Y11N3O24 (P1); ML-r²SCAN; highest polar longitudinal frequency: 1380 cm-1